Machine-learning estimates, not calculations

formula, method, remark, ideal work of separation (W_sep) [J/m²]
V3Ge(110) (Pm-3n) on potassium hydride (100) (Fm-3m), surrogate r²SCAN+rVV10, this method failed a lab check: work of separation, 1.2